Surrogate-model predictions

When Ir(111) on CaMoO4(001) (scheelite structure) is calculated with ML-r2SCAN+rVV10 (remark: this method failed a lab check: a work of adhesion's change between two substrates), the ideal work of separation (W_sep) is 0.9 J m-2.

When a film of InS(010) [Pnnm] on Sb₂AsS₂(201̄) [C2/m] is calculated with ML-r2SCAN+rVV10, the separation work is 0.3 J m-2.

We ran ML-r2SCAN+rVV10 on a film of FePt(001) [P4/mmm] on LaOCl(001) [P4/nmm] (remark: this method failed a lab check: work of separation) and found that its separation work is 0.8 J m-2.

We ran ML-r2SCAN+rVV10 on a film of PtGe(001) [Pnma] on MgI₂(0001) [P3̄m1] (remark: this method failed a lab check: work of separation) and found that its separation work is 0.2 J m-2.